formula  symmetry  functional  remark  result
rhombohedral Fr3Y2F9  R-3c  ML-r2SCAN+rVV10 and r2SCAN  -  average LO phonon energy 29.0 meV
tetragonal Ta2IrO6  P42/mnm  ML-r2SCAN+U  -  bulk modulus under hydrostatic loading 244 GPa
triclinic Na7Co3O8  P-1  ML-r2SCAN+U  -  predicted hydrostatic deformation potential of the lowest direct gap (dE/d ln V) 0.38 eV
orthorhombic Sm(TeO3)Cl  Pnma  ML-r²SCAN  -  average LO phonon energy 39.7 meV
orthorhombic La12HoIn3Se16  Pmma  ML-r2SCAN+rVV10  -  CIELAB lightness 52.4
palladium(111) on top of tantalum nitride (10−10) (tungsten carbide type)  -  ML-r2SCAN+rVV10  this method failed a lab check  effective work of adhesion min(W_sep, 2γ_metal) 2.56 J/m^2
AgCoAl2  P2/m  ML-r²SCAN  -  density of states at the Fermi energy 0.244 per eV per atom
tetragonal Cu2Ni3RhSb4  P-4m2  ML-r²SCAN  -  lowest volume plasmon energy E_p 16.8 eV